Crystal & Symmetry & System & Functional & Remark & Result \\
\hline
Li$_{3}$TaTe$_{4}$ (310) & I$\bar{4}$c2, tetragonal & - & ML-r2SCAN meta-GGA & - & surface energy γ 0.20 J/m² \\
AgAlMg$_{2}$Se$_{4}$ & I$\bar{4}$2m, tetragonal & $\mathrm{Ta_{Mg}}$ center & ML-r²SCAN+rVV10 with HSE06 band edges & further charges may be stable & (0/-) level relative to the valence band maximum 2.89 eV \\
Cl$_{4}$KTl$_{3}$ & Cmmm, orthorhombic & - & ML-r²SCAN+rVV10 & - & hole effective mass m$_{p}$* 0.55 m₀ \\
Hf$_{4}$InRh (110) & P4/mmm, tetragonal & - & ML-r2SCAN meta-GGA & - & surface energy γ 1.79 J/m² \\